Estimated by a model fitted to DFT

With estimated HSE06, we obtain for a complex of interstitial vanadium and yttrium incorporated on the hafnium sublattice in monoclinic HfO₂ in P2₁/c a pair binding energy (positive = bound) for (Y_Hf-vanadiumᵢ) (q = -1) formed from Y_Hf (q = -1) + vanadiumᵢ (q = 0) of 0.23 eV. With estimated HSE06, we obtain for Li on Ga's site next to Mo on Ga's site in β-Ga2O3 an energy released by the reaction Li_Ga(-2) + Mo_Ga(+2) → Li_Ga–Mo_Ga(0) of 1.9 eV. With surrogate HSE06, we obtain for the Fe_Al-Zn_Al pair in α-Al2O3 (remark: shallow levels aren't counted) a +2/+1 thermodynamic level (from VBM) of 0.2 eV. Calculations on B substituting for C in the first coordination shell of the Pt-on-C substitution in diamond (C) with surrogate HSE06 (remark: shallow levels aren't counted) yield a +1/0 level relative to the VBM of 1.53 eV. With ML-estimated HSE06, we obtain for the Na_i defect immediately neighbouring the Si monovacancy in α-quartz SiO2 a binding energy associated with v_Si(-3) + Na_i(+1) → v_Si–Na_i(-2) of 4.91 eV. Calculations on the nearest-neighbour configuration of the Ga-on-Zr substitution and In on the Zr sublattice in monoclinic ZrO2 in P21/c with surrogate HSE06 (remark: shallow levels aren't counted) yield a ε(+1/0) − E_V of 0.42 eV. Calculations on one Ta atom in place of a host Ga atom in the first coordination shell of Zn occupying one Ga site in wurtzite GaN with ML-predicted HSE06 yield a complex binding energy, Ta_Ga(+2) + Zn_Ga(-1) → Ta_Ga–Zn_Ga(+1) of 1.08 eV. Calculations on substitutional nitrogen on the silicon sublattice beside aluminum on the silicon site in 4H-SiC in P63mc with ML-estimated HSE06 yield a binding energy with pair and constituents neutral of 2.52 eV. With ML-HSE06, we obtain for interstitial Na in the first coordination shell of substitutional Zn on the Sn site in tetragonal rutile SnO2 (remark: shallow levels aren't counted) a +1/0 level, VBM-referenced of 0.53 eV. Calculations on In on Zn's site next to interstitial Cr in wurtzite ZnO with ML-estimated HSE06 yield a binding energy in the neutral charge state of 0.13 eV. Calculations on the nearest-neighbour configuration of one F atom in an interstitial position and Cu at an interstitial site in c-Si with ML-estimated HSE06 yield a binding energy for Cu_i(+1) + F_i(+1) → Cu_i–F_i(+2) of -0.2 eV. Calculations on an Al atom occupying a Ge site paired with In replacing a Ge atom in germanium with ML-predicted HSE06 (remark: shallow levels aren't counted) yield a (0/-1) level measured from the valence band maximum of 0.15 eV. Calculations on Ca replacing an Al atom paired with Ni substituting for Al in wurtzite AlN with ML-HSE06 yield a defect-pair binding energy for Ca_Al(0) + Ni_Al(0) → Ca_Al–Ni_Al(0) of 0.55 eV. Calculations on Ga on the Ce sublattice and substitutional Cu on the Ce site on neighbouring sites in ceria (CeO2) in Fm-3m with ML-estimated HSE06 yield a binding energy of the -3 complex of 0.36 eV. With ML-estimated HSE06, we obtain for oxygen substituting for fluorine paired with an extra, interstitial potassium atom in CaF2 in Fm-3m a binding energy (positive if they attract) (O_F(0) + K_i(+1) → O_F–K_i(+1)) of 0.28 eV. With ML-r2SCAN, we obtain for Cd substituting Ga and migrating via a Ga vacancy with charge -2 in GaSb (zinc-blende) a migration barrier of 1.82 eV.